| crystal | space group | functional | result |
|---|---|---|---|
| MgAg3Au | Cmcm | ML-DFT-r2SCAN | ε_2^inter(0.5 eV) 88 |
| Ca₂Pd₃InGe₄ | P4̄m2 | ML-DFT-r2SCAN | ε_2^inter(1.25 eV) 20.1 |